# Predictions of a model fitted to DFT for real and hypothetical materials (not simulated directly)

We ran ML-r²SCAN+rVV10 with HSE06 band edges on a BaAl2O4(0001)/SnO2(101) stack, fit 3 and found that its valence offset (film less substrate) is 0.03 eV.
When the (010) facet of Fe3MnC4 (space group Pmc2_1, no. 26) is calculated with ML-DFT (r2SCAN), the work function is 4.46 eV.